Estimates, from a fitted model

Columns: ML-estimated Debye temperature Θ_D [K]; ML-estimated thermal conductivity [W/(m K)]; ML-estimated point of fusion [K]
Si2Sb2Pb2OF2 = 178 1.5 876
Cl4Mo2Tm = 195 2.0 1021
HfB2C2 = 630 43 2886
GeTi2 = 484 19 2191
Ir0.7Hf0.3 = 303 17 2775
InNiTi2 = 334 10 1427
Ca4P3Rb = 276 2.6 1585
Te3V2Zr (P2_1/m) = 230 2.7 1587
CoLuSi = 356 8 1877
Pd4Si9Zr11 (Cmmm) = 436 14 2241
CaOs2 = 264 14 2178
Dy2Ge5Ni3 = 325 15 1424
CuHf2Te3.7S0.3 = 181 1.0 1499
AsMnZn (I4_1md) = 272 4.5 1154
Ce3Pd20As6 = 226 12 1426
BaBi2S2 = 169 3.3 1234